These calculated values have been blurred a little, so none is exact

formula	space group	system	theory	remark	result
α-GaN	-	nearest-neighbor pair of a F atom at an interstitial site and a missing Ga atom	approximate HSE06	v_Ga–F_i(-4) may not be converged; v_Ga–F_i can rearrange into a lower defect; F_i can rearrange into a lower defect	association energy for v_Ga(-3) + F_i(-1) → v_Ga–F_i(-4) -0.25 eV
silicon	-	extra Li atom between lattice sites paired with the Au_Si substitutional defect at nearest-neighbour distance	approximate HSE06	-	energy lowering upon pairing, Au_Si(-1) + Li_i(+1) + e⁻ → Au_Si–Li_i(-1) 0.67 eV
theta-Al2O3	-	substitutional N on the O sublattice next to a vacancy on the O site	approximate HSE06	-	complex binding energy, N_O(+1) + v_O(+2) → N_O–v_O(+3) -0.61 eV
bixbyite In2O3	-	complex of one Hf atom in place of a host In atom and an extra O atom between lattice sites at nearest-neighbour separation	approximate HSE06	-	binding energy of the complex formed via Hf_In(+1) + O_i(0) → Hf_In–O_i(+1) 0.49 eV
monoclinic HfO2	-	Sn at a site normally held by Hf paired with S at a site normally held by O at nearest-neighbour distance	approximate HSE06	a level of S_O–Sn_Hf may be missing	location of ε(+2/0) above the valence band edge 1.83 eV
crystalline InGaZnO4, with Ga and Zn ordered in rows	-	single Sn atom replacing Ga directly beside a single Al atom replacing Ga	approximate HSE06	-	neutral complex dissociation energy 0.24 eV
wurtzite AlN	-	carbon atom occupying a nitrogen site	approximate HSE06	-	transition level above valence band (+1/0) 0.63 eV
SiC	P63mc	migration of interstitial N, 4H, charge 0, unpaired electrons: 1	approximate HSE06	-	migration energy (within the (0 0 1) plane) 2.63 eV
cubic diamond (C)	-	aluminum in place of one carbon atom paired with aluminum at a carbon site	approximate HSE06	-	binding energy for E_F pinned at the valence band's top 3.36 eV
β-Ga2O3	C2/m	Mg-on-Ga substitution adjacent to the C_O substitutional defect	approximate HSE06	-	energy gain upon C_O(+3) + Mg_Ga(-1) → C_O–Mg_Ga(+2) 0.92 eV
ZnTe	F-43m	+1 state of Au on interstitial sites, zinc-blende	approximate r2SCAN	The lowest form's or the saddle's largest moves, in the smaller cell and then in HSE06, add up to over 0.8 Å, so HSE06's value is less sure	activation energy for migration (in all three dimensions) 0.45 eV
monoclinic ZrO2	P21/c	C on O's site next to Mg on Zr's site	approximate HSE06	the host may rearrange around C_O–Mg_Zr(+6); C_O–Mg_Zr(+6) may not be converged	+6/+4 transition level relative to the CBM (downward) 5.38 eV
bixbyite Sc2O3	-	N on O's site next to Zr on Sc's site	approximate HSE06	-	binding energy with pair and constituents neutral 3.07 eV